ML estimates for materials that may not exist

At the ML-r2SCAN+rVV10 level, amorphous W10Te90 (remark: a learned potential made the glass) shows an energy of formation from the elements of 0.07 eV/atom.
At the ML-r2SCAN+rVV10 level, glassy Sn₅₆Si₃₁Se₁₃ (remark: a learned potential made the glass) shows an E-modulus of 52.1 GPa.
According to ML-HSE06, a (011) slab of HO₆PTeZn [P1̄] (from the bulk band edges) has an ionization energy of 7.83 eV.
At the ML-r2SCAN with HSE06 band edges level, a Si-on-Li antisite defect in Li₄SiO₄ (tetralithium orthosilicate) [Cmcm] (remark: further charges may be stable) shows an E(0/+) - E_VBM of 5.45 eV.
According to ML-r2SCAN+rVV10, MnAlGa2Ni2Pd2 [P4mm] has an estimated bandgap energy of 0.00 eV.
According to ML-r2SCAN+U+rVV10, Ni₃O₁₀Zn [P222₁] has a hole eff. mass of 6.5 m_e.
At the ML-r2SCAN+rVV10 with HSE06 band edges level, the Rh (110) (Fm3̄m)/CuSbS₂ (001) (Pnma) interface (remark: this method failed a lab check) shows an n-SBH of 0.74 eV.
According to ML-HSE06 with spin–orbit coupling, In0.75Al0.25As/In0.875Al0.125P on InP(001) (remark: this method failed a lab check) has a conduction-band offset (In₀.₈₇₅Al₀.₁₂₅P minus In₀.₇₅Al₀.₂₅As) of 0.28 eV.
At the ML-r2SCAN+rVV10 with HSE06 band edges level, GaAs (111)B (F4̄3m) covered by HfZrO₄ (001) (P2₁) [ferroelectric hafnia (100)], lattice match 2 shows a valence-band offset (HfZrO₄ minus GaAs) of -4.01 eV.
According to ML-r2SCAN and HSE06, BaReO3 [P42/mnm] has a static dielectric constant κ of 18.6.
At the ML-r2SCAN with HSE06 band edges level, Tl on Ba's site in BaO [P63mc] (in the growth that favours it most) (remark: further charges may be stable) shows a defect formation energy at mid-gap of 0.77 eV.
At the ML-r2SCAN+rVV10 level, a (112) slab of MnSnTh [P4/nmm] shows an electron work function of 3.74 eV.